Estimated by a model fitted to DFT

P63/mmc V2AlC(0001) on Pm-3m YPt3(100) was studied in ML-r2SCAN+rVV10, where its work of separation (WoS) equals 5.5 J/m^2.